Estimated by a model fitted to DFT

Crystal, Space group, System, Functional, Result
m-HfO2, -, B_Hf-W_Hf complex, ML-HSE06, binding energy (positive if they attract) (Fermi level at the conduction band's bottom) -0.38 eV
sinoite (Si2N2O), -, substitutional Mg on the Si site adjacent to one Sb atom in place of a host Si atom, ML-estimated HSE06, binding energy (positive if they attract) (Mg_Si(0) + Sb_Si(+1) → Mg_Si–Sb_Si(+1)) 0.76 eV
4H-SiC, P63mc, Cl interstitial beside a vacant C site, ML-predicted HSE06, reaction energy gain for v_C(0) + Cl_i(-1) → v_C–Cl_i(-1) 3.37 eV
diamond, -, Na interstitial paired with Br substituting for C at nearest-neighbour distance, estimated HSE06, energy released by the reaction Br_C(+1) + Na_i(+1) → Br_C–Na_i(+2) -0.34 eV
wurtzite ZnO, P63mc, complex of a Sc_Zn substitution and substitutional Te on the O sublattice, ML-estimated HSE06, "complex binding energy, Sc_Zn(+1) + Te_O(+1) → Sc_Zn–Te_O(+2) -0.3 eV"
β-Ga2O3, -, Mo on Ga's site next to interstitial O, surrogate HSE06, energy released by the reaction Mo_Ga(+1) + O_i(0) → Mo_Ga–O_i(+1) 0.98 eV
wurtzite AlN, -, Fe substituting for Al next to a Li_i interstitial, ML-predicted HSE06, binding energy (positive if they attract) (between neutral defects) 3.28 eV
rhombohedral LaAlO3, -, nearest-neighbor pair of interstitial C and W in place of one La atom, surrogate HSE06, complex binding energy with E_F at the conduction band's bottom 1.75 eV
rutile SnO2, -, N interstitial and substitutional B on the Sn site side by side, ML-HSE06, neutral complex dissociation energy 2.98 eV
HfZrO4, Pc, "W occupying one Hf site in the first coordination shell of interstitial Co, an ordered alloy", ML-estimated HSE06, binding energy of the pair in charge state +3 0.11 eV
rutile GeO2, -, nearest-neighbor pair of a Li atom at an interstitial site and Lu on the Ge site, ML-predicted HSE06, stabilization energy of the pair in Lu_Ge(0) + Li_i(+1) → Lu_Ge–Li_i(+1) 0.3 eV
zinc-blende CdTe, -, Sb on Cd's site next to interstitial O, ML-estimated HSE06, equilibrium binding energy at the conduction band's bottom 0.19 eV